This document contains no calculations or measurements, only machine-learned estimates of what each named method would give. Some random noise has been added.

The ML-predicted r2SCAN value of the interface segregation energy (lowest-energy interface site minus semiconductor bulk site) for one Zn atom in place of a host Si atom at an interface site in the Sc3Si5 (AlB2 type with ordered vacancies)/Si(100) stack (remark: an idealized interface) is -1.87 eV.
Going by ML-predicted HSE06, the pair binding energy (neutral pair from neutral constituents, positive = bound) for a substitutional Zn impurity at the Ce site neighboring a substitutional Sc impurity at the Ce site (Zn_Ce–Sc_Ce) in fluorite CeO2 should be 0.1 eV.
What does ML-predicted r2SCAN give for the work of separation of the Ag(001)-on-β-gallia-type Ga2O3(100) interface carrying Cl at 1/4 monolayer coverage (remark: not checked against measurements)? 0.0 J m⁻².
With exchange and correlation described by ML-predicted r2SCAN, the work of separation (relaxed separated slabs minus the joined interface, per unit area, with the impurity on its preferred side) for the Pb(111)-on-YF3(111) interface carrying Cl at 1.7 atoms per nm² (remark: not checked against measurements) is 0.2 J m⁻².
The Eb (neutral pair from neutral constituents, isolated defects minus complex) obtained with ML-predicted HSE06 for a pair made of the nitrogen interstitial and lanthanum on the silicon site in zinc-blende SiGe (F-43m, an ordered alloy) is about 1.98 eV.
The best-site segregation energy (interface minus semiconductor interior) for the Se-on-Si substitution in the interfacial region of TiAl2/Si(110) (remark: an idealized interface), according to ML-predicted r2SCAN, is -2.35 eV.
The table lists the ML-predicted r²SCAN+rVV10 work of separation (relaxed separated slabs minus the joined interface, per unit area, with the impurity on its preferred side) for Au(111) bonded to Pt-terminated PtCoO2(0001) with F at 1/4 monolayer coverage in between (remark: this method has passed no lab check, and failed one on pairs that react) as 2.15 J m⁻².
With the ML-predicted r²SCAN+rVV10 functional, the impurity-modified work of separation for baddeleyite-type HfO2(111) coated with Pd(001), with 0.42 ML of Cl at the boundary (remark: this method failed a lab check: a work of adhesion's change between two substrates) works out to 0.5 J m⁻².
Evaluating the Eb for neutral defects (positive means attraction) for a Fe–Pt defect pair (Fe_i–Pt_i) in zinc-blende Si0.5Ge0.5 (No. 216, ordered alloy phase) with ML-predicted HSE06 gives 0.81 eV.
Next is Cr(110)/Ta2C(01-12) with 7.4 atoms of F per square nanometre between film and substrate (remark: not checked against measurements), where ML-predicted r2SCAN puts the relaxed separation energy per unit area at 1.61 J m⁻².
In this work, the association energy for neutral pair from neutral constituents (positive = bound) for a hafnium–platinum defect pair (Hf_Ge–Pt_i) in zinc-blende Si0.5Ge0.5 (#216, compositionally ordered alloy) at the ML-predicted HSE06 level is 2.8 eV.
With exchange and correlation described by ML-predicted r2SCAN, the segregation energy (energy change on moving the dopant from inside the semiconductor to its most stable interface site) for an interstitial N atom at the buried interface of RhSb-covered Si(100) (remark: an idealized interface) is -1.9 eV.
The interfacial work of separation for the interface between RuAl(110) and WC-terminated W2C(110) containing 2.5 atoms of F per square nanometre (remark: this method has passed no lab check, and failed one on pairs that react), according to ML-predicted r²SCAN+rVV10, is 3.3 J m⁻².
We report the ML-predicted HSE06 pair binding energy (isolated defects minus complex) for neutral defects for the Ga_C–Sb_C complex in cubic diamond (carbon) as about 2.6 eV.
With the ML-predicted HSE06 functional, the pair binding energy (neutral defects, positive means attraction) for a pair made of palladium on a lattice site and tungsten on a lattice site in diamond cubic Si (Fd-3m, cubic) works out to 0.8 eV.
Property: energy of segregation (dopant at the optimal interface site minus dopant in the semiconductor); system: the H_i defect at the junction of a-Ta0.9Nb0.1O2.5 and Si(100) (remark: an idealized interface; a learned potential made the glass); ML-predicted r2SCAN value: -0.9 eV.
Turning to a vacancy whose nearest neighbours include two P and two B in diamond cubic Si (Fd-3m), the ML-predicted HSE06 cluster binding energy (isolated neutral vacancy and dopants minus the neutral cluster) amounts to 4.91 eV.
[ML-predicted r2SCAN] The dopant segregation energy for the Bi-on-Si substitution at the plane of contact between Ta2Si (CuAl2 type) and Si(100) (remark: an idealized interface) is -0.65 eV.
